Approximate values from a learned model for known or invented materials:

Calculations on Cu₁₁Y₆O₂₄ (P-1) with ML-r2SCAN yield an estimated VBM–CBM gap of 0.1 eV.

With ML-r2SCAN, we obtain for CdCs₃Br₅ (I4/mcm) an estimated VBM–CBM gap of 3.7 eV.

With ML-r2SCAN, we obtain for SmSr₂SbO₆ (Fm-3m) (remark: 4f levels left out) an estimated VBM–CBM gap of 4.5 eV.

With ML-r2SCAN, we obtain for AlMnMo₂Zr₂As₂ (I4/m) an estimated VBM–CBM gap of 0.0 eV.

With ML-r2SCAN+rVV10, we obtain for Y₈Ge₃TeSe₄ (R-3m) an estimated VBM–CBM gap of 0.0 eV.

Calculations on Pt₆MgSc (C2/m) with ML-r2SCAN yield an estimated VBM–CBM gap of 0.0 eV.

Calculations on Zn₂Ni₃Ba (Cmmm) with ML-r2SCAN yield an estimated VBM–CBM gap of 0.0 eV.

With ML-r2SCAN, we obtain for Ge₂IrO₆ (P-1) an estimated VBM–CBM gap of 0.2 eV.